# Properties predicted by machine learning for known or invented materials (not first-principles results)

We ran ML-r2SCAN+rVV10 on Sc3B2(01-15) in R-3m, No. 166 and found that its work function is 3.32 eV.

We ran ML-r2SCAN on ditungsten carbide(101) in I41/amd, No. 141 and found that its work function is 4.18 eV.

We ran ML-r2SCAN+rVV10 with HSE06 band edges on the Im-3m Mo(110)/Pnna GeAsSe(001) contact (remark: this method failed a lab check) and found that its electron barrier is 1.26 eV.

We ran ML-r2SCAN on Sr5PtIn2 in Pbam, No. 55 and found that its estimated band gap is 0.00 eV.

We ran ML-RPBE on Co2RaMg(110) in Fm-3m, No. 225 and found that its adsorption energy of O by RPBE is -1.46 eV.

We ran ML-r2SCAN on Ti3Pd2Pt(001) in P4mm, No. 99 and found that its surface energy is 1.90 J/m2.

We ran ML-r2SCAN+rVV10 on the Ni(111)/monolayer HfSe2 contact and found that its unrelaxed work of separation is 1.13 J/m².

We ran ML-r2SCAN+rVV10 on Fm-3m Pt(100) on P-6m2 TaN(10-10) (remark: this method failed a lab check) and found that its work of separation is 2.80 J/m².

We ran ML-r2SCAN on RbAl4In2N9 in P21, No. 4 and found that its hole mass is 3.3 m_e.

We ran ML-r2SCAN with hybrid band edges on amorphous B0.5Si0.5O1.5N0.17 on 4H-SiC (remark: a learned potential made the glass; this method failed a lab check) and found that its electron barrier is 3.42 eV.

We ran ML-r2SCAN on Lu3Zn/ZrO2 (remark: a learned potential made the glass; this method failed a lab check) and found that its effective work function is 3.59 eV.

When Sb_Ge in GeSiS4 in I-4, No. 82 is calculated with ML-DD-RSH-CAM (remark: further charges may be stable), the transition level above valence band (+1/0) is 2.38 eV.

We ran ML-G0W0 with spin-orbit coupling on Pb3AcO6 in C2/m, No. 12 and found that its estimated band gap is 2.19 eV.

When ErPt3 on β-Ga2O3(100) is calculated with ML-r2SCAN, the interface energy is -0.20 J/m².

We ran ML-r2SCAN+rVV10 on Hg3ThSe2Br6 in R-3 and found that its hole mass is 2.85 m_e.

When Ta3B2(221) in P4/mbm, No. 127 is calculated with ML-r2SCAN, the surface energy is 3.54 J/m2.

We ran ML-r2SCAN on amorphous N41Nb29Si25H5 (density 2.965 g/cm³) (remark: a learned potential made the glass) and found that its static dielectric constant is 13.8.

When the interface between Sc(0001) and Pd-terminated PdCoO2(0001) (delafossite structure) is calculated with ML-r2SCAN+rVV10 (remark: this method failed a lab check), the work of separation is 5.98 J/m².

When Sc2TiGa9Te4Pd3 in P4/nmm, No. 129 is calculated with ML-r2SCAN, the shear modulus is 27.4 GPa.

When the graphite/monolayer BiOI contact is calculated with ML-r2SCAN+rVV10 with HSE06 band edges (remark: this method failed a lab check), the electron barrier is -0.15 eV.

When Zn2MoO4(TeO3) in P21, No. 4 is calculated with ML-r2SCAN, the mean lattice thermal conductivity with one isotope of each element at 300 K by the Boltzmann equation in r2SCAN is 1.38 W/(m K).

When Ta5Sn4(110) in I4/m, No. 87 is calculated with ML-RPBE, the adsorption energy of N by RPBE is -0.78 eV.

We ran ML-r2SCAN on MnSb2Te2SeS in C2/m, No. 12 and found that its hole mass is 0.49 m_e.

When the Sb(0001)/monolayer Sb2Te3 contact is calculated with ML-r2SCAN+rVV10 with HSE06 band edges (remark: this method failed a lab check), the electron barrier is -0.22 eV.